According to ML-r²SCAN+rVV10, the TbMg (110) (Pm3̄m)/gadolinium indate (101̄0) (P6₃cm) interface has a smallest cross-interface atomic separation of 2.01 Å.

At the ML-r²SCAN level, PdBi₂Cl₈ in P2₁/c shows a vibrational Helmholtz free energy at 100 K of 19.4 meV atom⁻¹.

According to ML-HSE, Mg₂HgBe₂Se₅ in C2/c has an optical birefringence of 0.120.

According to ML-HSE, Sr₂LaMoO₆ (101̄) in P2/m (from the bulk band edges) has an electron affinity χ of 2.49 eV.